| formula | symmetry | system | functional | remark | result |
|---|---|---|---|---|---|
| Li2WS4 | I-42m | carriers: holes | ML-HSE06 with spin-orbit coupling where it matters, averaged at 300 K, over all directions | - | HSE06 mean hole effective mass mh* 1.34 mₑ |
| MnTeO4 | I4_1/a | - | ML-DFT-r2SCAN | - | predicted bandgap energy 0.51 eV |
| Mg3Cd3Fe16Ni4O34 | R3m | - | ML-r²SCAN+U | - | CBM effective mass 1.91 mₑ |
| a-HfSiO4 covered by PdW | - | - | ML-DFT-r2SCAN | a learned potential made the glass | unrelaxed work of separation 0.79 J m-2 |
| Pb3Hf2S7 | Cmc2_1 | - | ML-HSE06, on the structure from r²SCAN+rVV10 | - | optical dielectric constant ε∞ calculated with HSE06 8.6 |
| melt-quenched amorphous Sn0.62Ge0.21W0.17O2.17 | - | - | ML-r²SCAN with HSE06's shift | a learned potential made the glass; this method failed a lab check | predicted optical band gap Eg from the Tauc plot 3.36 eV |
| In | I4/mmm | dilute Sr solute | ML-DFT-r2SCAN | - | heat of solution ΔH_sol from the pure element -1.43 eV |
| MnTaNbO6 | P4_2nm | - | ML-DFT-HSE06 | - | predicted bandgap energy 2.84 eV |
| amorphous Hf0.7Si0.3O1.45N0.36 on InP | - | - | ML-r²SCAN with hybrid band edges | a learned potential made the glass; this method failed a lab check | electron barrier from InP into Hf0.7Si0.3O1.45N0.36 2.64 eV |
| YMg7Ga8Fe3 | I4/mmm | neutral vacancy on the magnesium sublattice, Mg-rich | ML-DFT-r2SCAN | - | formation energy 0.74 eV |
| melt-quenched amorphous LaHfOxNy (La:Hf = 56:44, O:N = 37:63) | - | - | ML-r²SCAN+rVV10 | a learned potential made the glass | mass per unit volume 7.62 g/cm³ |
| RbAlTeS | Cc | - | ML-DFT-r2SCAN | - | static dielectric constant κ 7.7 |
| Ba2BiCoO5 | Cmc21 | - | ML-r²SCAN+U | - | predicted bandgap energy 1.57 eV |
| Mg2Ag(PO4)2 | R3 | (2-1-13) surface, from the bulk band edges | ML-DFT-r2SCAN | - | ionization energy 7.29 eV |
| 1L-h-BN contacted by TaS2 | - | - | ML-r²SCAN+rVV10 | - | unrelaxed work of separation W_sep 0.28 J m-2 |
| IrRh5Al4 | P4/mmm | - | ML-DFT-r2SCAN | - | predicted bandgap energy 0.00 eV |